Output of a DFT surrogate for real and hypothetical materials (not first-principles results).

Task: estimate the ML-HSE06 result for the (010) MnGaTeS surface [#9] (from the bulk band edges).
Answer: ionization energy 5.78 eV

Task: estimate the ML-r2SCAN+D3 result for a-As₀.₅₄Se₀.₄₆ (remark: a learned potential made the glass).
Answer: estimated gap without tail states 1.58 eV